Surrogate-model predictions

surrogate r²SCAN+rVV10 run on cubic ZnSe (110) with a tetragonal FePt (001) overlayer (remark: this method failed a lab check: work of separation) finished: work of separation W_sep = 1.9 J m⁻²
surrogate r²SCAN+rVV10 run on cubic Ag2O (110) with a cubic FeCo (110) overlayer (remark: this method failed a lab check: work of separation) finished: work of separation W_sep = 2.6 J m⁻²